formula	symmetry	method	E(VB) − E(VB−1) in the spin channel of the valence-band maximum [eV]
lanthanum nickel manganese oxide	C2/m, no. 12	ML-r2SCAN+U	0.091
Ca2Cr2H11Rb	I4/mmm, no. 139	ML-DFT-r2SCAN	0.002
CuGe2O6Ra	I4/mmm, no. 139	ML-DFT-r2SCAN	0.389
Rb2AcUSb4	P2/m	ML-r2SCAN+rVV10	0.064
FeFr2H6Li	P-3m1, no. 164	ML-DFT-r2SCAN	0.062
Rb3Sc2US6	C2/m	ML-r2SCAN+rVV10	0.000
BaCrF4	I4/mcm	ML-r2SCAN+U	0.000
MnO9Si2Sr3	P-3m1, no. 164	ML-r2SCAN+U	0.002